Surrogate-model predictions

1. monoclinic HfO2 in P21/c, vacancy on the O site paired with a Cr interstitial: estimated HSE06 defect-pair binding energy for v_O(+2) + Cr_i(+1) → v_O–Cr_i(+3) 0.26 eV
2. monoclinic ZrO2, single C interstitial as a nearest neighbour of Y substituting for Zr: ML-estimated HSE06 pair binding energy (Y_Zr(-1) + C_i(-2) → Y_Zr–C_i(-3)) -0.2 eV